Surrogate-model predictions

| crystal | symmetry | system | method | reaction energy gain for Te_O(0) + N_i(-3) → Te_O–N_i(-3) [eV] |
|---|---|---|---|---|
| monoclinic HfO2 | P21/c | interstitial N atom in the first coordination shell of the Te-on-O substitution | estimated HSE06 | 0.59 |